# Learned estimates of DFT results

[ML-r2SCAN+rVV10] Tb3Nb2RhS7N2 in Immm, #71 (remark: 4f levels left out): estimated bandgap energy = 0.00 eV
[ML-DFT-r2SCAN] Ir2Rh in Fdd2, #43: plasma frequency = 7.06 eV
[ML-r2SCAN+rVV10] RbScSeS in R3m, #160, (10-17) facet: specific surface energy = 0.52 J/m²
[an ML model of a dielectric-dependent hybrid with spin–orbit coupling] β-Al0.5In0.25Ga1.25O3/β-Al0.75In0.25GaO3 heterostructure grown on β-LuInO3(001) (remark: this method failed a lab check): Ev(β-Al0.5In0.25Ga1.25O3) - Ev(β-Al0.75In0.25GaO3) = 0.12 eV
[ML-DFT-r2SCAN] Y3OAs in C2/m: estimated bandgap energy = 0.00 eV
[ML-r2SCAN+rVV10 with HSE06 band edges] interface between CuAu(101) and LiCl(001) (rock salt type): electron barrier height = 4.33 eV
[ML-r2SCAN+rVV10] YMgSiO4F in C2/c: average electron effective mass = 0.52 m_e
[ML-HSE06 with spin–orbit coupling] Al0.4375In0.5625As/Zn0.625Cd0.375S0.375Se0.625 on GaP(001) (remark: this method failed a lab check): Ev(Al0.4375In0.5625As) - Ev(Zn0.625Cd0.375S0.375Se0.625) = 1.04 eV
[ML-DFT-r2SCAN] BaSrZn2Ge4Pt2 in P-62m, #189: bulk modulus B0 = 77 GPa
[ML-r2SCAN+rVV10 with HSE06 band edges] Bi(0001) contact to ML MoS2 (remark: this method failed a lab check): electron barrier height = 0.18 eV
[ML-r2SCAN with HSE06's shift] amorphous 50ZrO2–31SiO2–13HfO2–6TiO2 (mol%) (remark: a learned potential made the glass; this method failed a lab check): estimated Eg (Tauc) = 4.80 eV
[ML-DFT-r2SCAN] La24V2O41 in P222, (011) surface: specific surface energy = 0.82 J/m²
[ML-DFT-r2SCAN] MnSn7O16 in Immm, #71, (031) facet: ionization potential (IP) = 7.36 eV
[ML-HSE06 with spin–orbit coupling] GaAs0.5625P0.4375/In0.125Ga0.875P heterostructure grown on GaAs(001) (remark: this method failed a lab check): Ev(GaAs0.5625P0.4375) - Ev(In0.125Ga0.875P) = 0.19 eV
[ML-r2SCAN with HSE06's shift] amorphous Al42Nb24Ta23Si11 oxide (remark: a learned potential made the glass; this method failed a lab check): estimated Eg (Tauc) = 4.51 eV
[ML-r2SCAN+rVV10 on a learned potential's paths] InGaSnF6 in P3m1, #156, fluorine vacancy (V_F) diffusion, ion charge: -1, path: the easiest: migration barrier Em = 0.25 eV